orthorhombic ordered Zr3In0.5Ga1.5 (space group Cmcm) | ML-GGA-PBEsol | compression modulus 113 GPa
Sc5PtIn4 (space group P4/mmm) | ML-r²SCAN | compression modulus 80 GPa
tetragonal LaRu2P2 (space group I4/mmm) | ML-r²SCAN | compression modulus 121 GPa
monoclinic Sr2PdSe3 (space group C2/c) | ML-r²SCAN | compression modulus 45 GPa
hexagonal DyHg3 (space group P6_3/mmc) | ML-r²SCAN | compression modulus 71 GPa
monoclinic Y4As2PSe (space group P2/m) | ML-r²SCAN | compression modulus 85 GPa
PuPt5 (space group P21/m) | ML-r²SCAN | compression modulus 204 GPa
trigonal Y3AsTe2 (space group P-3) | ML-r²SCAN | compression modulus 67 GPa
ScAgBi (space group P63mc) | ML-r2SCAN+rVV10 | compression modulus 75 GPa
orthorhombic CsBiWO6 (space group Imma) | ML-r²SCAN | compression modulus 114 GPa
trigonal Ba2Mn2F11 (space group P3_2) | ML-r2SCAN+U | compression modulus 42 GPa
orthorhombic Ta3ZnC (space group Cmcm) | ML-r²SCAN | compression modulus 224 GPa